# A fitted model's guesses for known or invented materials

Tl2InMoF6 [Fm-3m, no. 225] by ML-r2SCAN+U -> effective mass (holes) 2.90 mₑ
RaBe2As2 [I4/mmm] by ML-r2SCAN+rVV10 -> effective mass (holes) 0.40 mₑ